crystal & symmetry & theory & C33 [GPa] \\
\hline
Zr4SiC2F & P-6m2, no. 187 & ML-r²SCAN & 274 \\
BaSrSi2Rh2 & I-4, no. 82 & ML-r²SCAN & 52 \\
LiMg6InO8 & P4/mmm, no. 123 & ML-r²SCAN & 271 \\
Mg2Fe6Ni8Sn2Rh & R-3m, no. 166 & ML-r²SCAN & 272 \\
ScB4MoRh11 & Cmcm & ML-r²SCAN & 380 \\
Ca8La6Mg3Ga3Au6 & C2/m, no. 12 & ML-r²SCAN & 63 \\
Gd5Ru19As12 & P-62m, no. 189 & ML-r²SCAN & 286 \\
Hf3Si2Ge6PdAu3 & P6/mmm, no. 191 & ML-r²SCAN & 185 \\